ML estimates (not first-principles results)

crystal; space group; case; theory; remark; result
Nb5CuB2; I4/mcm, #140; -; ML-DFT-LDA; -; shear modulus 108 GPa
Cr2RuC; R3m; (0001) surface; ML-r2SCAN meta-GGA; -; adsorption energy of H by r2SCAN -0.86 eV
(001) TiNb3B4 surface; Pmm2, #25; -; ML-RPBE; -; adsorption energy of H by RPBE -0.85 eV
melt-quenched amorphous GeTe (atomic ratio Ge:Te = 8:92); -; -; ML-HSE06 hybrid DFT; a learned potential made the glass; predicted gap without tail states 1.14 eV
Si(110) with a VB2 overlayer; -; -; ML-r2SCAN with HSE06 band edges; this method failed a lab check; electron barrier 0.50 eV
Fe2Be3B; Pmm2, #25; -; ML-r2SCAN meta-GGA; -; predicted band gap 0.00 eV
orthorhombic antiperovskite Ba3GeO(010)/tetragonal SrO2(001) heterojunction; -; -; ML-r2SCAN+rVV10 with HSE06 band edges; -; valence offset (film less substrate) 3.71 eV
YTi4N5; I4/m, #87; -; ML-r2SCAN meta-GGA; -; shear modulus 172 GPa